Calculated results with some random noise added

| Crystal | Space group | Case | Functional | Remark | Result |
|---|---|---|---|---|---|
| cubic yttrium oxide | #206 | F_O–N_O complex | approximate HSE06 | - | transition level above valence band (+3/+1) 1.53 eV |
| 4H-silicon carbide | - | Sc_Si–Si_C complex | approximate HSE06 | - | transition level above valence band (+3/+1) 0.61 eV |
| h-BN | P63/mmc | O on N's site next to O on N's site | approximate HSE06 | - | transition level above valence band (+1/0) 3.63 eV |
| ZB indium phosphide | - | As_In | approximate HSE06 | - | transition level above valence band (+1/0) 1.28 eV |
| c-silicon | - | Al_Si–N_Si complex | approximate HSE06 | at or just beyond a band edge in HSE06 | transition level above valence band (-1/-2) 0.79 eV |
| tetragonal rutile tin dioxide | - | C_O | approximate HSE06 | C_O(+4) may not be converged; the host may rearrange around C_O(+4) | transition level above valence band (+4/+2) 2.01 eV |
| sapphire (alumina) | - | Mg_Al–Mg_Al complex | approximate HSE06 | - | transition level above valence band (-1/-2) 1.56 eV |
| monoclinic HfO2 | P21/c | In on Hf's site next to N on O's site | approximate HSE06 | - | transition level above valence band (+4/+3) 0.54 eV |
| 2H-molybdenum disulfide | - | V_Mo–Hᵢ complex | approximate HSE06 | - | transition level above valence band (-1/-2) 1.14 eV |
| fluorite calcium fluoride | - | Fᵢ–Fᵢ complex | approximate HSE06 | - | transition level above valence band (-1/-2) 2.3 eV |
| w-aluminum nitride | - | C_N–Mg_Al complex | approximate HSE06 | - | transition level above valence band (0/-1) 1.13 eV |
| monoclinic zirconia | #14 | Ga_Zr–Fᵢ complex | approximate HSE06 | Ga_Zr–F_i(+1) can rearrange into a lower defect; a lower state of Ga_Zr–F_i(+1) may be missing | transition level above valence band (+1/0) 0.41 eV |